Estimates for ideal, clean interfaces

YPd<sub>3</sub>(100) (Pm-3m)/In(001) (I4/mmm) was studied in estimated r2SCAN+rVV10, where its work of separation equals 3.05 J/m².
Fe<sub>3</sub>Si(110) (Fm-3m)/Cu(110) (Fm-3m) was studied in estimated r2SCAN+rVV10, where its work of separation equals 3.37 J/m².
MnIr(110) (P4/mmm)/Li<sub>2</sub>CN<sub>2</sub>(101) (I4/mmm) was studied in estimated r2SCAN+rVV10 (remark: this method failed a lab check: work of separation), where its work of separation equals 0.82 J/m².
CuGaS<sub>2</sub>(110) (I-42d)/ZrO<sub>2</sub>(100) (P4<sub>2</sub>/nmc) was studied in estimated r2SCAN+rVV10, where its work of separation equals 1.32 J/m².
Ra(100) (Im-3m)/SnO(001) (P4/nmm) was studied in estimated r2SCAN+rVV10 (remark: this method failed a lab check: work of separation), where its work of separation equals 0.5 J/m².
Ti<sub>2</sub>O(0001) (P-3m1)/W(111) (Im-3m) was studied in estimated r2SCAN+rVV10, where its work of separation equals 5.6 J/m².
Within estimated r2SCAN+rVV10, I4/mmm TiAl3(001) on P63/mmc MnAs(10-10) is found to have a work of separation of 2.33 J/m².
LaCd(110) (Pm-3m)/YPt<sub>3</sub>(110) (Pm-3m) was studied in estimated r2SCAN+rVV10, where its work of separation equals 4.33 J/m².
HoAs(100) (Fm-3m)/Ge(110) (Fd-3m) was studied in estimated r2SCAN+rVV10 (remark: this method failed a lab check: work of separation), where its work of separation equals 1.16 J/m².
Within estimated r2SCAN+rVV10, BiVO<sub>4</sub>(010) (C2/c)/SiO<sub>2</sub>(001) (P4<sub>1</sub>2<sub>1</sub>2) is found to have a work of separation of 2.36 J/m².
Within estimated r2SCAN+rVV10, Al(001)/Zr-terminated orthorhombic perovskite-structured SrZrO<sub>3</sub>(101) (remark: this method failed a lab check: a work of adhesion's change between two substrates) is found to have a work of separation of 1.43 J/m².
Ir(001) on GeO2(100) (rutile structure) was studied in estimated r2SCAN+rVV10 (remark: this method failed a lab check: a work of adhesion's change between two substrates), where its work of separation equals 1.4 J/m².
Within estimated r2SCAN+rVV10, MoSe<sub>2</sub>(0001) (P6<sub>3</sub>/mmc)/PbSe(111) (Fm-3m) is found to have a work of separation of 0.28 J/m².
La(001)/N-terminated TaN(0001) (tungsten carbide type) was studied in estimated r2SCAN+rVV10 (remark: this method has passed no lab check, and failed one on pairs that react), where its work of separation equals 5.28 J/m².
YScO<sub>3</sub>(100) (Pnma)/YTaO<sub>4</sub>(001) (P2/c) was studied in estimated r2SCAN+rVV10, where its work of separation equals 1.97 J/m².
Pm-3m TaIr3(111) on I4/mmm Y2BiO2(001) was studied in estimated r2SCAN+rVV10, where its work of separation equals 3.33 J/m².